LaB2C (Pbam) by ML-DFT-r2SCAN → shear modulus 114 GPa
glassy hafnium aluminum zirconium oxynitride (Al/(Hf+Al+Zr) = 0.36, Zr/(Hf+Al+Zr) = 0.25, N/(N+O) = 0.42) by ML-r²SCAN+rVV10 (remark: a learned potential made the glass) → density 6.8 g/cm³
Sc2V4O9 (P-3c1), Cl-on-O substitution by ML-r²SCAN with HSE06 band edges (remark: further charges may be stable) → transition level above valence band (0/-1) 2.4 eV
Lu6MnSn2S14 (P3) by ML-DFT-r2SCAN → electron effective mass 1.6 m_e
indium arsenide (P63mc), O-on-As substitution by ML-DD-RSH-CAM (remark: further charges may be stable) → transition level above valence band (+1/0) 0.5 eV
KScW2O8 (C2/c) by ML-r²SCAN and r²SCAN+rVV10 → electronic permittivity 4.2
InxGa1−xP (x = 0.9375)/MgSe1−xTex (x = 0.75), coherently strained to (001)-oriented CdS0.125Se0.875 by ML-HSE06 with spin–orbit coupling (remark: this method failed a lab check) → hole barrier from the first layer into the second 0.4 eV
Pb2VO(SeO3)3 (P2/m) by ML-r²SCAN+U → electron effective mass 7 m_e
Zr3Fe2Co(010) surface (Cmmm) by ML-DFT-r2SCAN → work function 4.0 eV
YNi4P3(210) surface (Pnma) by ML-DFT-r2SCAN → surface energy 1.2 J/m2
glassy In0.11Se0.76S0.13 by ML-r²SCAN with HSE06's shift (remark: a learned potential made the glass; this method failed a lab check) → estimated Tauc gap 1.3 eV
solid solution of phosphorus in copper at a temperature of 700 K by ML-DFT-r2SCAN → free energy of segregation to grain boundaries -0.8 eV
fluorite-type mercuric fluoride(100) surface, from the bulk band edges by ML-DFT-HSE06 → ionization potential 9.4 eV
In5BiSe (C2/m) by ML-DFT-r2SCAN (remark: without LO-TO splitting) → highest zone-center phonon 148 cm-1
BaCaSiS4 (P21/m) by ML-r²SCAN+rVV10 → hole mass 1.0 m_e
CaAgScS3 (Cmcm) by ML-r²SCAN+rVV10 → bulk modulus 66 GPa